Calculated results with some random noise added

| Crystal | Case | Functional | Remark | Fixed-charge binding energy for N_i(-1) + N_i(0) → N_i–N_i(-1) [eV] |
|---|---|---|---|---|
| m-HfO2 | nearest-neighbor pair of a N atom at an interstitial site and a N interstitial | approximate HSE06 | N_i can rearrange into a lower defect | 2.79 |